{"compound": "Fd-3m SrPd2(111) on P63/mmc LaSeF(0001)", "method": "ML-r²SCAN+rVV10 with HSE06 band edges", "remark": "this method failed a lab check", "electron barrier [eV]": -0.14}
{"compound": "P4/nmm CuMnAs(001) on P63/mmc MnTe(0001)", "method": "ML-r²SCAN+rVV10 with HSE06 band edges", "remark": "this method failed a lab check", "electron barrier [eV]": 0.85}
{"compound": "Cmcm TiSi2(021) on Fddd RuGa2(111), fit 2", "method": "ML-r²SCAN+rVV10 with HSE06 band edges", "remark": "this method failed a lab check", "electron barrier [eV]": 0.70}
{"compound": "Pm-3m MgAu(111) on P42/mnm SnO2(110), fit 3", "method": "ML-r²SCAN+rVV10 with HSE06 band edges", "remark": "this method failed a lab check", "electron barrier [eV]": -0.39}
{"compound": "hexagonal TiSe(10-10) contact to cubic LaN(100)", "method": "ML-r²SCAN+rVV10 with HSE06 band edges", "remark": "this method failed a lab check", "electron barrier [eV]": 0.09}
{"compound": "hexagonal La(0001) contact to TiO2(100) [P4_2/mnm]", "method": "ML-r²SCAN+rVV10 with HSE06 band edges", "remark": "this method failed a lab check", "electron barrier [eV]": 0.44}
{"compound": "Fm-3m ThP(100) on Pmc21 AlGaN2(100) [wurtzite (11-20)]", "method": "ML-r²SCAN+rVV10 with HSE06 band edges", "remark": "this method failed a lab check", "electron barrier [eV]": 1.63}
{"compound": "P-6m2 MoP(10-10) on R-3m B(01-12), fit 2", "method": "ML-r²SCAN+rVV10 with HSE06 band edges", "remark": "this method failed a lab check", "electron barrier [eV]": 1.27}
{"compound": "delafossite PtCoO2(01-12) contact to tetragonal Ga2AsP(001) [zincblende (100)]", "method": "ML-r²SCAN+rVV10 with HSE06 band edges", "remark": "this method failed a lab check", "electron barrier [eV]": 1.32}
{"compound": "monoclinic NbAs2(20-1) contact to rhombohedral SnSb2Te4(0001)", "method": "ML-r²SCAN+rVV10 with HSE06 band edges", "remark": "this method failed a lab check", "electron barrier [eV]": 0.08}
{"compound": "monoclinic TaTe2(20-1) contact to cubic CsAu(110)", "method": "ML-r²SCAN+rVV10 with HSE06 band edges", "remark": "this method failed a lab check", "electron barrier [eV]": 1.09}
{"compound": "hexagonal Ti2InN(0001) contact to rhombohedral InF3(01-12), lattice match 2", "method": "ML-r²SCAN+rVV10 with HSE06 band edges", "remark": "this method failed a lab check", "electron barrier [eV]": 0.07}
{"compound": "hexagonal Re(10-10) contact to trigonal Er2O2Se(01-11), lattice match 3", "method": "ML-r²SCAN+rVV10 with HSE06 band edges", "remark": "this method failed a lab check; 4f levels left out", "electron barrier [eV]": 1.30}
{"compound": "tetragonal MoO2(100) contact to cubic MgAl2O4(110)", "method": "ML-r²SCAN+rVV10 with HSE06 band edges", "remark": "this method failed a lab check", "electron barrier [eV]": 4.23}
{"compound": "L21 Co2FeAl(110) contact to cubic ZrOS(110)", "method": "ML-r²SCAN+rVV10 with HSE06 band edges", "remark": "this method failed a lab check", "electron barrier [eV]": 0.97}
{"compound": "bcc Ra(100) contact to orthorhombic GdAlO3(100), lattice match 2", "method": "ML-r²SCAN+rVV10 with HSE06 band edges", "remark": "this method failed a lab check; 4f levels left out", "electron barrier [eV]": 1.89}